Estimates, from a fitted model

# ML-estimated thermal expansion coefficient [10⁻⁶/K]; ML-estimated volume per atom [Å³]
Ir0.82Mo0.18: 6.1 14.26
WLu6O12: 8.6 12.92
PdCrCoFe: 14.1 12.84
Ca2AsFeO6 (Pnma): 9.9 11.43
Nd0.2Ca4.8P3O12F: 12.7 12.53
Mn2.4Zr0.6SiC2: 10.2 11.06
Zr2GaC0.29F0.71: 10.2 16.80
NbAgEuS3: 12.5 21.2
FeAlTi6C4: 9.4 12.09
InCd2CuO4: 6.3 14.06
Mg0.62Pb0.38O: 11.5 12.66
Mg0.05Cd0.95: 29.5 21.7
MnGa1.94In0.06O4: 6.8 10.89
Tm0.2Ho0.8AgGe: 13.7 20.2
Pb0.89In0.11Te: 20.5 33.1
Lu1.99Tm0.01O3: 7.9 14.10
Sr0.01Zr0.99S2 (P4_2/nmc): 12.2 22.3
Ti0.9Nb0.1: 9.9 17.58
P2S5: 20.0 25.2
Zr2NSe: 9.2 15.88
Pt3Al2Ba5F28: 19.9 14.32
Pd22Co3: 13.2 14.38
Ni0.8Cu0.2O: 11.0 9.23
NbPrSr2O6 (Fm-3m): 8.5 14.76
Co1.79Mn1.21Ga: 13.2 12.20
Hf0.75Ti0.25C0.87: 7.3 12.57
Mn2Ge: 17.3 13.61
Sr3Ba2Sb4: 15.5 37.5
EuCu2Si0.6Ge1.4: 15.3 17.34
AlI0.04Br2.96: 31.2 33.9
Ti3Si0.36Ge0.64C2: 9.1 12.17
MgTiF6 (Pm-3m): 0.3 14.15